- Pnma BaCO3(001) on Fm-3m NdN(100), fit 2: ML-r²SCAN+rVV10 with HSE06 band edges (remark: 4f levels left out) valence offset (film less substrate) -3.60 eV
- zinc phosphide (100) deposited on zinc silicate (21-31): ML-r²SCAN+rVV10 with HSE06 band edges valence offset (film less substrate) 3.20 eV
- zirconium silicate (100) deposited on calcium pyrovanadate (001): ML-r²SCAN+rVV10 with HSE06 band edges valence offset (film less substrate) -0.13 eV
- lead chlorofluoride (001) deposited on silicon (110): ML-r²SCAN+rVV10 with HSE06 band edges valence offset (film less substrate) -2.87 eV
- silicon disulfide (010) deposited on ScAlN2 (010) [wurtzite (10-10)], coincidence cell 2: ML-r²SCAN+rVV10 with HSE06 band edges valence offset (film less substrate) -2.24 eV
- barium magnesium tungstate (100) deposited on AlGaAs2 (100) [zincblende (110)]: ML-r²SCAN+rVV10 with HSE06 band edges valence offset (film less substrate) -2.58 eV
- magnesium orthosilicate (100) deposited on hexagonal molybdenum ditelluride (0001), coincidence cell 2: ML-r²SCAN+rVV10 with HSE06 band edges valence offset (film less substrate) -1.46 eV
- R-3m RbHoSe2(0001) on P-3m1 CaI2(0001): ML-r²SCAN+rVV10 with HSE06 band edges (remark: 4f levels left out) valence offset (film less substrate) 4.05 eV